ML-HSE06 gives Ta4Ni5Pt4 [I4/m] a predicted E_g of 0.00 eV. ML-HSE06 gives PbCuScS3 [Cmcm] a predicted E_g of 1.95 eV. ML-HSE06 gives In6Sb13Sn6Zn3 [P-4m2] a predicted E_g of 0.00 eV. ML-HSE06 predicts that Cl14PbRb3TaTl4 [R-3] has a predicted E_g of 2.68 eV. ML-HSE06+D3 gives HgSe36W17 [P-6m2] a predicted E_g of 0.65 eV. ML-HSE06 gives Al6Br28Cd4LiRb [P-1] a predicted E_g of 4.37 eV. ML-HSE06 gives C4H6F4Li2N2O11S4 [P-1] a predicted E_g of 7.39 eV. ML-HSEsol gives Al2LaPt5 [Immm] a predicted E_g of 0.00 eV. ML-HSE06 predicts that F4NiSn [Imm2] has a predicted E_g of 4.57 eV. ML-HSE06 gives GeHfO5Pb [C2/c] a predicted E_g of 4.40 eV. ML-HSE06 gives NiO18Pa6Ti2 [P42/mnm] a predicted E_g of 0.60 eV. ML-HSE06 gives C6I8N4Se4 [Cc] a predicted E_g of 1.96 eV. ML-DD-r2SCANH with spin-orbit coupling gives Nb4O9(O2) [P1] a predicted E_g of 3.83 eV. ML-HSE06 predicts that ErSb3Sr3 [Cc] (remark: 4f levels left out) has a predicted E_g of 1.08 eV. ML-HSE06 predicts that C5H9O4PS [Pna21] has a predicted E_g of 5.82 eV. ML-HSE06+D3 gives Cd6(OH)S5Br [P21/m] a predicted E_g of 2.20 eV. ML-HSE06 predicts that As4Ca3O16Zn3 [C2] has a predicted E_g of 4.84 eV. ML-HSE06 gives Al2MgNNbO5 [P1] a predicted E_g of 4.49 eV. ML-HSE06 gives langbeinite-type Mg2O12Rb2S3 a predicted E_g of 7.57 eV. ML-HSE06 predicts that AlF6H8LiN2 [Fm-3m] has a predicted E_g of 9.38 eV. ML-DD-r2SCANH with spin-orbit coupling predicts that MoNS [P63/mmc] has a predicted E_g of 0.74 eV. ML-HSE06 gives O9Sc4Y2 [P63cm] a predicted E_g of 4.85 eV. ML-HSE06 predicts that IrO48Sn16Ti15 [I4mm] has a predicted E_g of 1.42 eV. ML-HSE06 gives MgAlF5·2H2O [Imma] a predicted E_g of 8.48 eV.